Machine-learning estimates (not simulated directly):

According to ML-DFT (r2SCAN), BaAg2RhIn (space group I4mm) has a formation energy of -0.25 eV/atom.
At the ML-hybrid DFT (HSE06) level, As₂₀O₄₈RuY₁₁ (space group Pmmn) shows a predicted band gap of 2.27 eV.
At the ML-r2SCAN+rVV10 level, GaIn₁₁NP₁₁ (space group C222₁) (remark: without LO-TO splitting) shows a highest zone-center phonon of 451 cm-1.
At the ML-RPBE level, a (010) slab of PtSr₃ (space group Cmcm) shows an adsorption energy of C by RPBE of 3.13 eV.
According to ML-r2SCAN+U, GaNi₂O₆Sb (space group R3) (remark: without LO-TO splitting) has a highest zone-center phonon of 701 cm-1.
According to ML-r2SCAN+rVV10 with HSE06 band edges, a LaGa₂ (0001) (P6/mmm) contact on CaF₂ (111) (Fm3̄m) (remark: this method failed a lab check) has an electron barrier of 1.69 eV.
According to ML-DFT (r2SCAN), BaMg(SeO3)2 (space group P21/c) has a static dielectric constant of 8.9.
According to ML-HSE06+SOC, CdSe0.9375Te0.0625/In0.4375Al0.5625As0.4375Sb0.5625 on GaSb(001) (remark: this method failed a lab check) has an electron barrier from the first layer into the second of 0.77 eV.
At the ML-r2SCAN with HSE06 band edges level, Ca on β-Ga2O3(-201) (remark: this method failed a lab check) shows an electron barrier of -0.29 eV.
At the ML-DFT (r2SCAN) level, a neutral Zn vacancy in CaPd2Zn9 (space group I41/amd) (Zn-rich) shows a formation energy of 0.94 eV.
According to ML-hybrid DFT (HSE06), ordered Cs₁.₅Rb₀.₅TeO₄ (space group P3̄m1) has a predicted band gap of 4.88 eV.
According to ML-DFT (r2SCAN), a (0001) slab of CaO₆Sb₂ (space group P3̄1m) (from the bulk band edges) has an ionization potential of 5.87 eV.